Estimates for ideal, clean interfaces

{"compound": "tetragonal thorium oxytelluride (001)/cubic lithium fluoride (100) interface", "method": "ML-estimated r²SCAN+rVV10", "interface separation energy [J/m^2]": 0.24}
{"compound": "tetragonal Ti₅Se₄(110)/orthorhombic distrontium silicide (100) interface", "method": "ML-estimated r²SCAN+rVV10", "remark": "this method failed a lab check: work of separation", "interface separation energy [J/m^2]": 0.87}
{"compound": "P63/mmc Zr3Al3C5(0001) on I-42d CdSnAs2(110)", "method": "ML-estimated r²SCAN+rVV10", "remark": "this method failed a lab check: work of separation", "interface separation energy [J/m^2]": 1.73}
{"compound": "Fm-3m Al(110) on I4/mmm La2O2Te(102)", "method": "ML-estimated r²SCAN+rVV10", "remark": "this method failed a lab check: work of separation", "interface separation energy [J/m^2]": 0.72}